{"compound": "ULiRb2Se4", "space_group": "P2/m", "method": "ML-HSE06", "predicted band gap E_g [eV]": 1.82}